Approximate values: calculated results with some random noise added.

For the Al0.5Ga0.5As/GaAs(001) heterojunction with an interfacial O_As defect (1.56×10¹⁴ per cm²), the energy relative to the main interface site (in place of As, in the interior of Al0.5Ga0.5As) expected from approximate HSE06 is about 0.00 eV.
The approximate r2SCAN functional places the metastable transition level above valence band (-1/-2) for interstitial F next to interstitial H in α-quartz SiO2 (P3221) at 4.58 eV.
With approximate HSE06, the transition level above valence band (+1/-1) for P on C's site next to a vacancy of C in 4H-SiC (P63mc) is about 2.21 eV.
The approximate r2SCAN result for the segregation energy (from the interior of GaAs) of the AlAs/GaAs(001) heterojunction with an interfacial Sb_As defect (1.56×10¹⁴ per cm²) is -0.01 eV.
